{"compound": "Co2NiGa3", "space_group": "P-3m1", "method": "ML-r²SCAN", "estimated band gap [eV]": 0.00}
{"compound": "CoGa2La2", "space_group": "C2/m", "method": "ML-r²SCAN", "estimated band gap [eV]": 0.00}
{"compound": "BCe2InN2Ta2", "space_group": "P-43m", "method": "ML-r2SCAN+rVV10", "estimated band gap [eV]": 0.00}
{"compound": "AlO6Sn2Zn", "space_group": "P21/c", "method": "ML-r²SCAN", "estimated band gap [eV]": 0.00}
{"compound": "O6Rb3Sn2", "space_group": "I4/mmm", "method": "ML-r²SCAN", "estimated band gap [eV]": 0.00}
{"compound": "CaCrLaO6Pt", "space_group": "Pc", "method": "ML-r2SCAN+U", "estimated band gap [eV]": 1.61}
{"compound": "Bi4P6S18", "space_group": "P21/c", "method": "ML-r2SCAN+rVV10", "estimated band gap [eV]": 2.17}
{"compound": "BiLa5Ru2", "space_group": "I4/mcm", "method": "ML-r²SCAN", "estimated band gap [eV]": 0.00}
{"compound": "ordered Mg0.5Cd0.5F2", "space_group": "P21/m", "method": "ML-r²SCAN", "estimated band gap [eV]": 4.94}
{"compound": "Ba2CuN2", "space_group": "C2/m", "method": "ML-r²SCAN", "estimated band gap [eV]": 0.00}
{"compound": "Ca5LaS6", "space_group": "C2/m", "method": "ML-r²SCAN", "estimated band gap [eV]": 0.00}
{"compound": "AlGaN5PSr2", "space_group": "P-1", "method": "ML-r2SCAN+rVV10", "estimated band gap [eV]": 2.86}
{"compound": "InNb6Zr", "space_group": "Cmmm", "method": "ML-r²SCAN", "estimated band gap [eV]": 0.00}
{"compound": "Co3Cu2Mg2O16Pd3", "space_group": "C2/m", "method": "ML-r²SCAN", "estimated band gap [eV]": 0.00}
{"compound": "Ba6Ge2Sn", "space_group": "Immm", "method": "ML-r²SCAN", "estimated band gap [eV]": 0.00}
{"compound": "La2AlGe2", "space_group": "Immm", "method": "ML-r²SCAN", "estimated band gap [eV]": 0.00}